Estimates from a network trained on simulations for materials that may not exist (not calculations)

Crystal; Symmetry; System; Functional; Result
Ca3Mo2O7; Cc, #9; at 300 kelvin; ML-r²SCAN+U; isotopically pure lattice thermal conductivity 5.1 W/(m K)
Ra3ZrSe7; Imm2, #44; -; ML-r²SCAN+rVV10; mean lattice thermal conductivity with one isotope of each element at 300 K by the Boltzmann equation in r2SCAN 0.94 W/(m K)
SrIr2Sb2; P3221, #154; at 300 kelvin; ML-r2SCAN; isotopically pure lattice thermal conductivity 2.19 W/(m K)
CsV(SO4)2; C2/m, #12; at 300 kelvin; ML-r²SCAN+U; isotopically pure lattice thermal conductivity 1.46 W/(m K)
Bi4O3(LaO3)2; P21/c; at 300 K; ML-r2SCAN; isotopically pure lattice thermal conductivity 1.05 W/(m K)
Li2HfTeSeS; C2/m, #12; at 300 kelvin; ML-r2SCAN; isotopically pure lattice thermal conductivity 2.03 W/(m K)
CaSi6N8; Imm2; -; ML-r2SCAN; mean lattice thermal conductivity with one isotope of each element at 300 K by the Boltzmann equation in r2SCAN 13.9 W/(m K)
PbS2O5; P-1, #2; at 300 kelvin; ML-r2SCAN; isotopically pure lattice thermal conductivity 0.81 W/(m K)
Zn2CdAs8; P21/c, #14; temperature: 300; ML-r²SCAN+rVV10; mean lattice thermal conductivity with one isotope of each element at 300 K by the Boltzmann equation in r2SCAN 1.38 W/(m K)
Cu2GeTeS2; Cc, #9; -; ML-r2SCAN; mean lattice thermal conductivity with one isotope of each element at 300 K by the Boltzmann equation in r2SCAN 4.4 W/(m K)
GdH2Br; P-3m1; at 300 K; ML-r²SCAN+rVV10; isotopically pure lattice thermal conductivity 8.6 W/(m K)
RbV2AgS3O3; P-1; at 300 K; ML-r2SCAN; isotopically pure lattice thermal conductivity 0.91 W/(m K)
HoCuTeS; P3m1, #156; at 300 kelvin; ML-r²SCAN+rVV10; isotopically pure lattice thermal conductivity 3.5 W/(m K)
Sr2CdCu6Sn3Te9Se3; P21/m, #11; -; ML-r²SCAN+rVV10; mean lattice thermal conductivity with one isotope of each element at 300 K by the Boltzmann equation in r2SCAN 0.51 W/(m K)
Sc4Al3BiSe12; P21/m, #11; at 300 kelvin; ML-r²SCAN+rVV10; isotopically pure lattice thermal conductivity 1.52 W/(m K)
OsMoSe3S; P-6m2; at 300 K; ML-r²SCAN+rVV10; isotopically pure lattice thermal conductivity 48 W/(m K)